# Estimates from a network trained on simulations (not first-principles results)

Compound, Symmetry, Case, Method, Remark, Result
"YGa₂(0001) on an Au(100) substrate, coincidence cell 2", -, -, ML-r²SCAN+rVV10, this method failed a lab check, work of separation 3.39 J/m²
Sn(100) coating on C54-type TiSi₂(010), -, -, ML-r²SCAN+rVV10, this method failed a lab check, work of separation 1.57 J/m²
amorphous Si76Ta24 oxide, -, -, an ML model of a learned potential, -, density 3.36 g/cm³
orthorhombic FeCoCu₂Sb₄, "Pmm2, orthorhombic", -, ML-r²SCAN+rVV10, -, shear modulus 48.1 GPa
Sr2RhZnN, P4/mmm, -, ML-r²SCAN, -, shear modulus 37.2 GPa
N19H16F4O, P-1, -, ML-r²SCAN+rVV10, -, predicted band gap 2.40 eV
monoclinic Ag₄MnGe₂S₇, "C2, monoclinic", -, ML-r²SCAN and PBEsol+U, -, electronic permittivity 7.54
triclinic SbAsO₄, "P1̄, triclinic", -, ML-r²SCAN+rVV10, -, mean electron effective mass 1.06 m_e
HgCdTe₂(100) [zincblende (110)]/NaBr(100), -, -, ML-r²SCAN+rVV10 with HSE06 band edges, -, valence offset (film less substrate) 2.11 eV
Al0.625Ga0.375As0.0625Sb0.9375/In0.8125Ga0.1875As on GaSb(001), -, -, ML-HSE06 + spin-orbit coupling, this method failed a lab check, hole barrier from the first layer into the second 0.24 eV
C15H10O3, Cc, C vacancy, ML-HSE06, further charges may be stable, transition level above valence band (0/-1) 2.95 eV
triclinic Cs₇(CN)Br₆, "P1, triclinic", -, ML-r²SCAN, -, bulk modulus 12.9 GPa
Co(0001) coating on TiSi(210), -, -, ML-r²SCAN+rVV10, this method failed a lab check, work of separation 3.69 J/m²
rhombohedral YSb₃(AsO₄)₆, "R3, rhombohedral", -, ML-r²SCAN+U, -, predicted band gap 3.23 eV
ScSbO4, Pnc2, O vacancy, ML-HSE06, further charges may be stable, transition level above valence band (+1/0) 2.47 eV
interface of LaAlO₃ with CaGe₀.₂₅Sn₀.₇₅O₃ (substrate: Na₀.₅Ag₀.₅TaO₃(001)), -, -, an ML model of a dielectric-dependent hybrid + spin-orbit coupling, this method failed a lab check, electron barrier from the first layer into the second -1.18 eV